According to ML-r2SCAN+U, CoLa2MgO6 (R-3) has a hole effective mass of 2.76 m_e.
According to ML-r2SCAN+rVV10, without spin-orbit coupling, averaged at 300 K, over all directions, Cd2O6PYb (Cmc2_1) has an average hole effective mass of 6.2 m_e.